Rb8Ta6O19 [C2/c] by ML-r2SCAN meta-GGA -> predicted direct gap E_g,dir with spin-orbit coupling included 4.16 eV
AgLi4Cl5 [#18] by ML-r2SCAN shifted to the HSE06 gap -> birefringence at a wavelength of 589 nm 0.0123
MoBiCuYBa4O12 [#156] by ML-r2SCAN+U+rVV10 -> magnetization 0.008 T
Zn2Rh2CaB [#123] by ML-r2SCAN meta-GGA -> R at λ = 450 nm 43.3 %
YTe5 [#65] by ML-r2SCAN meta-GGA -> abs. cross section per particle volume (small sphere in water, 700–1350 nm) 3.27 μm²/μm³
ordered Ga0.875Al0.125As [#216], silicon replacing gallium (Si_{Ga}) by ML-r2SCAN+rVV10 with HSE06 band edges (remark: further charges may be stable) -> (+/0) level's depth below the conduction band minimum 0.00 eV
LiAlSe2 (lithium aluminum selenide) [#1] by ML-HSE06 hybrid DFT -> predicted smallest direct gap 4.01 eV
Nb4TeSC2 [#187] by ML-r2SCAN meta-GGA -> bare conduction-electron plasma energy E_p 4.12 eV
Mg9Zn6Si2As3 [Pmma] by ML-r2SCAN meta-GGA -> ε″ (interband, 0.75 eV) 17.3
Ru3Cr2V3 [#71] by ML-r2SCAN meta-GGA -> stiffness coefficient c12 136 GPa
Cu2SmNi2 [#127] by ML-r2SCAN meta-GGA -> abs. cross section per particle volume (small sphere in water, 700–1350 nm) 4.42 μm²/μm³
MgRh3In3 [R-3m] by ML-r2SCAN meta-GGA -> ε″ (interband, 1 eV) 32.9
CoLu2Si2O8 [#4], at T = 300 K by ML-r2SCAN meta-GGA -> median speed of heat-carrying phonons 2.78 km/s
BSbTe [#198] by ML-r2SCAN+D4 -> volumetric mass density 6.33 g/cm3
V (110) on a TiSi-terminated Ti5Si3 (0001) (Mn5Si3 type) substrate by ML-r2SCAN+rVV10 (remark: this method failed a lab check) -> adhesion work (no more than twice the surface energy of the metal) 4.55 J m⁻²
Cu8HfRu3 [#156] by ML-revTPSS -> total magnetic moment per atom 0.001 μB/atom